{"compound": "Tl (0001)/Ti-ended CaTiO₃ (010) (orthorhombic perovskite structure) interface", "method": "ML-r2SCAN+rVV10 with HSE06 band edges", "n-type SBH [eV]": 0.30}
{"compound": "Mo₃Ge", "space_group": "Pm3̄n", "system": "molybdenum vacancy migration, path: the easiest", "method": "ML-r2SCAN on a learned potential's paths", "diffusion barrier [eV]": 1.64}
{"compound": "(110)-oriented K₂CaI₄ surface", "space_group": "Pbam", "system": "from the bulk band edges", "method": "ML-DFT-HSE06", "ionisation energy [eV]": 6.17}
{"compound": "ScAsO3", "space_group": "P213", "method": "ML-r2SCAN+U", "average electron effective mass [m_0]": 3.5}
{"compound": "K3Nb3O6(BO3)2", "space_group": "P31m", "method": "ML-DFT-r2SCAN", "total (electronic + ionic) dielectric constant": 26.5}
{"compound": "Ba3Ag2Te4", "space_group": "C2/m", "method": "ML-r2SCAN and r2SCAN+rVV10", "optical dielectric constant": 6.93}
{"compound": "KRb₂SrBr₅", "space_group": "Immm", "method": "ML-r2SCAN+rVV10", "average electron effective mass [m_0]": 0.42}
{"compound": "amorphous SiO2/HfO2 with an oxide layer of 75% Tc and 25% Sc", "method": "ML-DFT-r2SCAN", "remark": "a learned potential made the glass; this method failed a lab check; the HfO2 is largely crystalline", "V_t shift [V]": -0.186}
{"compound": "Zn₂SnO₄ (010) (Imma) [spinel (110)] grown on MgAl₂Se₄ (0001) (R3̄m)", "method": "ML-r2SCAN+rVV10 with HSE06 band edges", "valence band offset of Zn₂SnO₄ with respect to MgAl₂Se₄ [eV]": -0.91}
{"compound": "amorphous In69Zr18Zn13 oxide", "method": "ML-DFT-r2SCAN", "remark": "a learned potential made the glass", "static dielectric constant": 17.5}
{"compound": "Ca₆Mg₃In", "space_group": "P2₁/m", "method": "ML-DFT-r2SCAN", "heat of formation [eV atom⁻¹]": -0.14}
{"compound": "amorphous S-As-Si (35 at.% As and 13 at.% Si, balance S)", "method": "ML-r2SCAN+D3", "remark": "a learned potential made the glass", "formation energy per atom (ΔE_f) [eV atom⁻¹]": -0.26}